Formula & Symmetry & Functional & Static dielectric constant κ \\
\hline
Ca$_{3}$Si$_{6}$O$_{6}$Pb$_{3}$N$_{10}$ & P3 & ML-PBE0 & 19 \\
TaSbO$_{5}$ & C2/c & ML-r²SCAN & 25 \\
Dy2CuO4 & I4/mmm & ML-r2SCAN and HSE06 & 17 \\
In$_{4}$V$_{3}$Na$_{4}$S$_{11}$ & Pnma & ML-r2SCAN and HSE06 & 13 \\
SnZnMgO$_{4}$ & Imma & ML-r2SCAN+U and HSE06 & 9 \\
PbBPO5 & P3121 & ML-r²SCAN & 18 \\
brüggenite (Ca(IO$_{3}$)$_{2}$·H$_{2}$O) & - & ML-r2SCAN0 & 7 \\
Cr$_{2}$NbLiO$_{6}$ & Pmm2 & ML-r²SCAN & 20 \\
CsGaSe$_{2}$O$_{8}$ & P$\bar{3}$ & ML-r²SCAN & 7 \\
Mo$_{3}$Nd$_{2}$O$_{12}$ & P$\bar{4}$2$_{1}$m & ML-r2SCAN and HSE06 & 8 \\
TlSmS2 & R-3m & ML-r2SCAN and r2SCAN+rVV10 & 22 \\
Zn$_{2}$CuBa$_{2}$P$_{3}$ & P6$_{3}$/mmc & ML-r²SCAN & 20 \\